Properties predicted by machine learning for known or invented materials (not first-principles results).

Calculations on Ti₂PtAuCd₄ (space group No. 38) with ML-r2SCAN meta-GGA yield a density of states at the Fermi level of 0.439 per eV per atom. With ML-r2SCAN+rVV10, we obtain for Y₅Al₃C₄ (space group No. 123) a density of states at the Fermi level of 0.328 per eV per atom.